Estimates, from a fitted model

# ML-estimated thermal conductivity [W/(cm K)]
RbP5S8 is 0.0149
AlSb2 is 0.069
MoGa2 is 0.148
LaGaPd is 0.089
Sb4S9Br8 is 0.0084
PtSe0.4S1.6 is 0.260
Mg0.94Co0.06O is 0.134
CsGd(WO4)2 is 0.0252
Hg2NF is 0.0145
BaF3K is 0.0242
Cs5Fe2Br11 is 0.0071
Ga4SbP3 is 0.150
TbScW3S9 is 0.0319
La3AlF12 is 0.0268
Yb3Cr5O12 is 0.052
Cr3Fe5O12 is 0.084